Surrogate-model predictions for known or invented materials.

ML-r2SCAN+rVV10 with HSE06 band edges run on Li2AgSb(110) on KO(111) finished: valence offset (film less substrate) = 1.56 eV
an ML model of a dielectric-dependent hybrid + spin-orbit coupling run on β-AlIn0.25Sc0.75O3/β-Al0.25In0.5Ga1.25O3 on β-Ga2O3(001) (remark: this method failed a lab check) finished: hole barrier from the first layer into the second = -0.38 eV
ML-r2SCAN+rVV10 run on MnAl(001) on top of PrH2(111) (remark: this method failed a lab check) finished: work of separation = 1.90 J/m²
ML-r²SCAN run on ScCoBMoW5 (space group #156) finished: predicted band gap = 0.00 eV